compound  symmetry  system  method  remark  result
Ni4Bi15Pt6  #139  -  ML-DFT-r2SCAN  -  estimated VBM–CBM gap 0.00 eV
Rh (111) contact to monolayer HfS2  -  -  ML-r2SCAN+rVV10  -  ideal work of separation (unrelaxed) 1.64 J/m²
W(110) on Ta-ended TaB2(0001) (aluminium diboride structure)  -  -  ML-r2SCAN+rVV10  this method failed a lab check  work of interfacial separation per unit area 6.21 J/m²
Ta35WN18 (11-2)  #8  -  ML-DFT-r2SCAN  -  surface energy γ 3.06 J/m²
Hf4NiPt3 (11-1)  #6  -  ML-DFT-r2SCAN  -  surface energy γ 1.91 J/m²
BNbO4  Pbcn  O migration by the vacancy mechanism, charge: -2, path: the easiest  ML-r2SCAN on a learned potential's paths  -  diffusion barrier 1.16 eV
La4Ni2Sn5  C2/m  (100) surface  ML-DFT-r2SCAN  -  surface energy γ 0.88 J/m²
a-HfO2/Ni3Au interface  -  -  ML-DFT-r2SCAN  a learned potential made the glass; this method failed a lab check  Φ_m,eff 4.43 eV
amorphous La0.75Ba0.13Nb0.12O1.555  -  -  ML-DFT-r2SCAN  a learned potential made the glass  static relative permittivity ε_r 24.3
La2OBr2  #164  -  ML-r2SCAN+rVV10  -  estimated VBM–CBM gap 0.00 eV
Rh15Al4As  #123  -  ML-DFT-r2SCAN  -  estimated VBM–CBM gap 0.00 eV
P63/mmc MoTe2 (0001) covered by P-3m1 Ag2BaS2 (0001)  -  -  ML-r2SCAN+rVV10 with HSE06 band edges  -  valence band discontinuity ΔE_v (positive if higher in the film) 0.02 eV